Estimated by a model fitted to DFT

* Sr(001)–BaWO4(101) (scheelite type) interface: ML-predicted r²SCAN+rVV10 (remark: this method failed a lab check: a work of adhesion's change between two substrates) ideal work of separation 0.7 J/m2
* ZnSnSb2(101) (I-42d) grown on CaCrO4(100) (I41/amd): ML-predicted r²SCAN+rVV10 ideal work of separation 0.5 J/m2
* Pt3Si(11-1) (C2/m) grown on TiRu(100) (Pm-3m): ML-predicted r²SCAN+rVV10 ideal work of separation 5.1 J/m2
* NiAl(110) (Pm-3m) grown on ThNi2(10-11) (P6/mmm): ML-predicted r²SCAN+rVV10 ideal work of separation 2.9 J/m2
* Rh(100) (Fm-3m) grown on Na(100) (Im-3m): ML-predicted r²SCAN+rVV10 ideal work of separation 1.9 J/m2
* P4/mmm MnAl(201) on Cmcm YSi(010): ML-predicted r²SCAN+rVV10 ideal work of separation 2.2 J/m2
* HoHg(100) (Pm-3m) grown on PdTe2(0001) (P-3m1): ML-predicted r²SCAN+rVV10 ideal work of separation 2.7 J/m2
* CuAl2(211) (I4/mcm) grown on ScNiBi(110) (F-43m): ML-predicted r²SCAN+rVV10 (remark: this method failed a lab check: work of separation) ideal work of separation 2 J/m2